Sr4BiI5 (Pc) | ML-r2SCAN+rVV10 | compression modulus: 19 GPa
crystalline TiOsN2 gate on a-HfSiO4 | ML-r2SCAN (remark: a learned potential made the glass) | ideal work of separation with unrelaxed surfaces: 1.3 J/m^2
In2Mg3Se6 (R3, no. 146) | ML-r2SCAN+rVV10 (remark: without LO-TO splitting) | highest-frequency Γ mode without LO–TO splitting: 319 cm⁻¹
Ni5Li4O10 (P-1, no. 2) | ML-r2SCAN+U | ΔHf: -1.4 eV/atom